Estimates, from a fitted model

For each compound: ML-estimated incompressibility [gigapascals]; ML-estimated formation enthalpy [eV/atom]; ML-estimated volume per atom [Å³]; ML-estimated thermal conductivity [W m⁻¹ K⁻¹]
Co3Bi2 is 97 0.13 16.90 8.5
BiTe0.9O0.1Br is 23.5 -0.49 32.8 0.55
CsCaPO4 is 54 -3.00 15.75 1.68
La2Co7 is 101 -0.09 15.56 10.2
MgMoSO7 is 28.5 -2.02 14.05 2.71
LaMn0.29Ga0.71O3 is 164 -3.04 12.17 3.01
hexagonal Zr0.92Nb0.08 [P6_3/mmc, No. 194] is 92 -0.05 22.8 11.5
SrReH9 is 26.5 -0.22 9.66 2.23
cubic Pr2Mo2O7 [Fd-3m, No. 227] is 153 -2.84 12.89 3.12
Sr2Ca10Zr3B6O27 is 99 -3.32 12.95 2.05
Sr2NbC is 38.1 -0.14 27.9 8.4
orthorhombic K3P0.6As0.4O4 [Pmn2_1, No. 31] is 37.6 -2.30 16.92 1.29
NiH2SeO5 is 54 -1.04 10.27 3.06
Sn0.01Ti1.005S2 is 45.1 -1.43 19.23 5.4
Mg2Ru2O7 is 174 -1.78 10.61 6.4
Ta0.5Hf0.19N0.81O1.5 is 121 -2.14 13.36 3.37
Ta2Mn4N9 is 151 -0.54 11.26 7.9
Cs6Ir2RuCl18 is 12.3 -1.49 29.7 0.70
YSnCl7 is 12.4 -1.77 29.1 1.25
O13C2 is 7.9 -0.01 13.82 2.45
HfCu is 123 -0.19 16.91 29.3
ZrFe3SiW3C6 is 280 -0.23 10.46 9.2
AlHgF5 is 54 -2.86 12.64 1.83
Sc6O5 is 160 -2.97 12.22 16.4